Machine-learning estimates, not calculations

Task: estimate the ML-r²SCAN+rVV10 result for MnPt(101) covered by PdTe(0001).
Answer: work of separation (WoS) 2.18 J/m²

Q: What does ML-r²SCAN+rVV10 give for Cs2ZrCl6(100) covered by NbP(001) (remark: this method failed a lab check: work of separation)?
A: The work of separation (WoS) is 0.44 J/m².